Machine-learning estimates, not calculations

Q: What does ML-estimated r2SCAN+rVV10 give for the Nb(110)–B-terminated MoB2(0001) interface (remark: this method has passed no lab check, and failed one on pairs that react)?
A: The W_sep is 5.76 J/m^2.

Task: estimate the ML-estimated r2SCAN+rVV10 result for NbSi2(0001)/Nb4AlC3(0001).
Answer: W_sep 4.71 J/m^2

Q: What does ML-estimated r2SCAN+rVV10 give for Bi(01-12)/V2AlC(0001)?
A: The W_sep is 2.91 J/m^2.

Task: estimate the ML-estimated r2SCAN+rVV10 result for R-3 Mo3Te4(10-11) on Fm-3m LiCl(100) (remark: this method failed a lab check: work of separation).
Answer: W_sep 0.31 J/m^2